Compound & Space group & System & Functional & Remark & (+1/0) level relative to the valence band maximum [eV] \\
\hline
Au$_{3}$YO$_{6}$ & No. 2 & Zr-on-Y substitution & ML-DD-RSH-CAM & further charges may be stable & 2.6 \\
MgCN2 & P63/mmc & O on N's site & ML-DD-RSH-CAM & further charges may be stable & 4.1 \\
BaMnSiSe4 & P21/m & Tb on Ba's site & ML-HSE & further charges may be stable; 4f levels left out & 2.2 \\
Ca2P2S6 & P21/c & N on S's site & ML-r2SCAN with HSE06 band edges & further charges may be stable & 0.7 \\
AgZn$_{2}$GaSe$_{4}$ & No. 121 & F-on-Se substitution & ML-DD-RSH-CAM & further charges may be stable & 2.0 \\
K$_{2}$Na$_{4}$Al$_{3}$Bi$_{3}$Se$_{12}$ & No. 176 & Sn-on-Bi substitution & ML-HSE & further charges may be stable & 0.9 \\
Ga3Si3AgSn4GeP12 & P21/m & Tb on Ge's site & ML-HSE & further charges may be stable; 4f levels left out & 0.1 \\
MgNb2O4 & Pmma & Sc on Mg's site & ML-HSE & further charges may be stable & 1.8 \\
Rh$_{2}$O$_{3}$ & No. 167 & Fe-on-Rh substitution & ML-HSE & further charges may be stable & 0.1 \\
Cd2InSb2As & C2 & interstitial As & ML-HSE & further charges may be stable & 0.3 \\
CaGa$_{2}$O$_{4}$ & No. 74 & Ga vacancy defect & ML-HSE & further charges may be stable & 1.2 \\
AgZnSF & No. 1 & F vacancy defect & ML-HSE & further charges may be stable & 1.9 \\
Ca$_{3}$PbS$_{4}$ & No. 47 & In-on-Ca substitution & ML-r2SCAN+rVV10 with HSE06 band edges & further charges may be stable & 1.5 \\
ordered ZnSe$_{0.8}$S$_{0.2}$ & No. 160 & Pr-on-Zn substitution & ML-HSE & further charges may be stable; 4f levels left out & 2.5 \\
In$_{2}$MoO$_{4}$(TeO$_{3}$)$_{2}$ & No. 14 & Fe-on-In substitution & ML-r2SCAN+rVV10 with HSE06 band edges & further charges may be stable & 1.0 \\
MgHg3Te4 & P-43m & Au on Hg's site & ML-r2SCAN+rVV10 with HSE06 band edges & further charges may be stable & 0.2 \\
CaNiO$_{2}$ & No. 33 & Ni self-interstitial & ML-r2SCAN with HSE06 band edges & further charges may be stable & 2.3 \\
Ru(HSeO$_{3}$)(SeO$_{3}$) & No. 9 & O vacancy defect & ML-HSE & further charges may be stable & 1.0 \\
MnCd7Sn14O37 & Pmm2 & interstitial Li & ML-r2SCAN with HSE06 band edges & further charges may be stable & 2.6 \\
LiBeN & No. 14 & Cu-on-Be substitution & ML-r2SCAN with HSE06 band edges & further charges may be stable & 0.7 \\
BaSe$_{2}$ & No. 15 & S-on-Se substitution & ML-DD-RSH-CAM & further charges may be stable & 0.2 \\
chalcopyrite AgAlTe$_{2}$ & - & Al antisite on the Te site & ML-DD-RSH-CAM & further charges may be stable & 0.8 \\
ZnPTe & Pbca & Te vacancy & ML-r2SCAN with HSE06 band edges & further charges may be stable & 0.4 \\
Zn$_{2}$SiO$_{4}$ & No. 62 & Al-on-Zn substitution & ML-r2SCAN with HSE06 band edges & further charges may be stable & 4.6 \\